These calculated values have been blurred a little, so none is exact

- monoclinic HfO2 (P21/c), Ba–Cu complex (Ba_Hf–Cu_i): approximate HSE06 pair binding energy (energy cost of separating the pair) for Ba_Hf^- + Cu_i^2+ → (Ba_Hf-Cu_i)^+ 0.83 eV
- MgO (Fm-3m), Al on Mg's site next to B on Mg's site: approximate HSE06 (remark: Al_Mg–B_Mg can rearrange into a lower defect) pair binding energy (energy cost of separating the pair) for Al_Mg^+ + B_Mg^0 → (Al_Mg-B_Mg)^+ 0.18 eV